Properties predicted by machine learning for materials that may not exist (not calculations):

ML-r2SCAN, from the Fermi surface run on Sr₂AlIrO₆ in Fm3̄m, cubic finished: mean intraband plasma frequency = 2.14 eV
ML-r2SCAN+D4 run on Y₄P₃ in R3̄m, rhombohedral, (0001) slab finished: workfunction = 3.94 eV
ML-r²SCAN run on La2SO6 in P31m (remark: without LO-TO splitting) finished: highest-frequency Γ mode without LO–TO splitting = 1031 cm^-1
ML-r2SCAN with hybrid band edges run on a-Lu₀.₉Ta₀.₁O₁.₆/GaN insulator-semiconductor interface (remark: a learned potential made the glass; this method failed a lab check) finished: electron barrier height = 1.52 eV